Estimated by a model fitted to DFT

compound & system & functional & kinetic barrier to long-range diffusion [eV] \\
\hline
hexagonal La2O3 & Ta_int [+3] & estimated HSE06 & 1.79 \\